Machine-learning estimates for materials that may not exist (not calculations)

ML-HSE06 with spin–orbit coupling gives Zn0.6875Cd0.3125Se/Zn0.5625Mg0.4375S0.125Se0.6875Te0.1875 on GaAs(001) (remark: this method failed a lab check) an Ev(Zn0.6875Cd0.3125Se) - Ev(Zn0.5625Mg0.4375S0.125Se0.6875Te0.1875) of -0.01 eV.
ML-HSE06 with spin–orbit coupling gives CdS0.8125Te0.1875/In0.4375Al0.5625As on In0.375Al0.625As(001) (remark: this method failed a lab check) an Ev(CdS0.8125Te0.1875) - Ev(In0.4375Al0.5625As) of -0.51 eV.
ML-HSE06 with spin–orbit coupling gives HgZnSe (Hg content 56.25%)/InPSb (Sb content 50%) (substrate: In0.6875Ga0.3125As(001)) (remark: this method failed a lab check) an Ev(Hg0.5625Zn0.4375Se) - Ev(InP0.5Sb0.5) of -0.80 eV.
ML-HSE06 with spin–orbit coupling predicts that In0.875Al0.125As/InP0.875Sb0.125 on In0.125Al0.875Sb(001) (remark: this method failed a lab check) has an Ev(In0.875Al0.125As) - Ev(InP0.875Sb0.125) of 0.01 eV.
ML-HSE06 with spin–orbit coupling gives Ge/MgSSe (Se content 31.25%) (substrate: Ge(001)) (remark: this method failed a lab check) an Ev(Ge) - Ev(MgS0.6875Se0.3125) of 2.45 eV.
ML-HSE06 with spin–orbit coupling predicts that In0.3125Al0.6875As0.6875P0.1875Sb0.125/InAlAs (In content 37.5%) (substrate: GaAs(001)) (remark: this method failed a lab check) has an Ev(In0.3125Al0.6875As0.6875P0.1875Sb0.125) - Ev(In0.375Al0.625As) of 0.13 eV.
ML-HSE06 with spin–orbit coupling predicts that InGaSb (In content 12.5%)/In0.0625Al0.9375As0.5625Sb0.4375 (substrate: InAs(001)) (remark: this method failed a lab check) has an Ev(In0.125Ga0.875Sb) - Ev(In0.0625Al0.9375As0.5625Sb0.4375) of 0.68 eV.
ML-HSE06 with spin–orbit coupling gives Zn0.4375Mg0.5625Se/GaP on InP(001) (remark: this method failed a lab check) an Ev(Zn0.4375Mg0.5625Se) - Ev(GaP) of -1.20 eV.
ML-HSE06 with spin–orbit coupling predicts that In0.6875Al0.3125As0.875P0.125/GaAsSb (Sb content 43.75%) (substrate: InAs(001)) (remark: this method failed a lab check) has an Ev(In0.6875Al0.3125As0.875P0.125) - Ev(GaAs0.5625Sb0.4375) of -0.54 eV.
ML-HSE06 with spin–orbit coupling predicts that AlGaN (Al content 75%)/ZnO (substrate: GaN(10−10)) (remark: this method failed a lab check) has an Ev(Al0.75Ga0.25N) - Ev(ZnO) of -0.46 eV.
ML-HSE06 with spin–orbit coupling gives Zn0.9375Mg0.0625S0.25Te0.75/InAlP (In content 37.5%) (substrate: In0.35Ga0.65As(110)) (remark: this method failed a lab check) an Ev(Zn0.9375Mg0.0625S0.25Te0.75) - Ev(In0.375Al0.625P) of 0.45 eV.
ML-HSE06 with spin–orbit coupling gives Zn0.5625Mg0.4375S0.8125Te0.1875/Ge on In0.0815Ga0.9185As(001) (remark: this method failed a lab check) an Ev(Zn0.5625Mg0.4375S0.8125Te0.1875) - Ev(Ge) of -1.72 eV.
ML-HSE06 with spin–orbit coupling predicts that SiGe (Ge content 75%)/SiGe (Ge content 21.875%) (substrate: Si0.5Ge0.5(001)) (remark: this method failed a lab check) has an Ev(Si0.25Ge0.75) - Ev(Si0.78125Ge0.21875) of 0.42 eV.
ML-HSE06 with spin–orbit coupling predicts that HgMgSe (Hg content 68.75%)/AlGaSb (Al content 81.25%) (substrate: InP(001)) (remark: this method failed a lab check) has an Ev(Hg0.6875Mg0.3125Se) - Ev(Al0.8125Ga0.1875Sb) of -1.00 eV.
ML-HSE06 with spin–orbit coupling predicts that InGaAs (In content 75%)/GaAsSb (Sb content 81.25%) (substrate: In0.82Al0.18As(001)) (remark: this method failed a lab check) has an Ev(In0.75Ga0.25As) - Ev(GaAs0.1875Sb0.8125) of -0.51 eV.
ML-HSE06 with spin–orbit coupling gives Si0.4375Ge0.53125Sn0.03125/SiSn (Sn content 3.125%) (substrate: GaAs(001)) (remark: this method failed a lab check) an Ev(Si0.4375Ge0.53125Sn0.03125) - Ev(Si0.96875Sn0.03125) of 0.26 eV.
ML-HSE06 with spin–orbit coupling predicts that CdSe0.3125Te0.6875/InSb on GaSb(110) (remark: this method failed a lab check) has an Ev(CdSe0.3125Te0.6875) - Ev(InSb) of -1.04 eV.
ML-HSE06 with spin–orbit coupling predicts that Al0.9375Ga0.0625As0.875P0.125/AlAsP (P content 56.25%) (substrate: Ge(110)) (remark: this method failed a lab check) has an Ev(Al0.9375Ga0.0625As0.875P0.125) - Ev(AlAs0.4375P0.5625) of 0.18 eV.
ML-HSE06 with spin–orbit coupling predicts that SiGe (Ge content 21.875%)/Ge (substrate: GaAs(001)) (remark: this method failed a lab check) has an Ev(Si0.78125Ge0.21875) - Ev(Ge) of -0.50 eV.
ML-HSE06 with spin–orbit coupling gives In0.8125Ga0.1875As0.3125P0.6875/In0.4375Ga0.5625P on GaAs(001) (remark: this method failed a lab check) an Ev(In0.8125Ga0.1875As0.3125P0.6875) - Ev(In0.4375Ga0.5625P) of 0.34 eV.
ML-HSE06 with spin–orbit coupling gives In0.0625Al0.5625Ga0.375As/CdMgS (Cd content 43.75%) (substrate: GaAs(001)) (remark: this method failed a lab check) an Ev(In0.0625Al0.5625Ga0.375As) - Ev(Cd0.4375Mg0.5625S) of 1.80 eV.
ML-HSE06 with spin–orbit coupling gives InGaAs (In content 50%)/InGaAs (In content 87.5%) (substrate: GaSb(110)) (remark: this method failed a lab check) an Ev(In0.5Ga0.5As) - Ev(In0.875Ga0.125As) of 0.10 eV.
ML-HSE06 with spin–orbit coupling gives InAlAs (In content 75%)/AlGaSb (Al content 18.75%) (substrate: InP(001)) (remark: this method failed a lab check) an Ev(In0.75Al0.25As) - Ev(Al0.1875Ga0.8125Sb) of -0.85 eV.
ML-HSE06 with spin–orbit coupling predicts that Ge/InP (substrate: GaAs(001)) (remark: this method failed a lab check) has an Ev(Ge) - Ev(InP) of 0.80 eV.
ML-HSE06 with spin–orbit coupling gives In0.625Al0.375As0.3125P0.6875/In0.25Al0.0625Ga0.6875P (substrate: GaAs(001)) (remark: this method failed a lab check) an Ev(In0.625Al0.375As0.3125P0.6875) - Ev(In0.25Al0.0625Ga0.6875P) of 0.04 eV.
ML-HSE06 with spin–orbit coupling predicts that Al0.6875Ga0.3125As0.1875Sb0.8125/AlGaSb (Al content 68.75%) (substrate: InAs(110)) (remark: this method failed a lab check) has an Ev(Al0.6875Ga0.3125As0.1875Sb0.8125) - Ev(Al0.6875Ga0.3125Sb) of -0.13 eV.
ML-HSE06 with spin–orbit coupling gives In0.3125Ga0.6875As/Si0.46875Ge0.53125 on In0.25Al0.75As(001) (remark: this method failed a lab check) an Ev(In0.3125Ga0.6875As) - Ev(Si0.46875Ge0.53125) of -0.25 eV.
ML-HSE06 with spin–orbit coupling gives GaSb/MgSeTe (Te content 25%) (substrate: GaSb(001)) (remark: this method failed a lab check) an Ev(GaSb) - Ev(MgSe0.75Te0.25) of 1.91 eV.
ML-HSE06 with spin–orbit coupling gives ZnS0.25Te0.75/MgS on CdS0.5625Se0.4375(001) (remark: this method failed a lab check) an Ev(ZnS0.25Te0.75) - Ev(MgS) of 2.07 eV.
ML-HSE06 with spin–orbit coupling predicts that AlSb/InAlP (In content 18.75%) (substrate: GaAs(001)) (remark: this method failed a lab check) has an Ev(AlSb) - Ev(In0.1875Al0.8125P) of 1.54 eV.
ML-HSE06 with spin–orbit coupling predicts that AlAsP (P content 18.75%)/Al0.75Ga0.25As0.0625Sb0.9375 (substrate: In0.49Ga0.51As(110)) (remark: this method failed a lab check) has an Ev(AlAs0.8125P0.1875) - Ev(Al0.75Ga0.25As0.0625Sb0.9375) of -1.08 eV.
ML-HSE06 with spin–orbit coupling gives InGaN (In content 12.5%)/InGaN (In content 6.25%) (substrate: GaN(10−10)) (remark: this method failed a lab check) an Ev(In0.125Ga0.875N) - Ev(In0.0625Ga0.9375N) of 0.07 eV.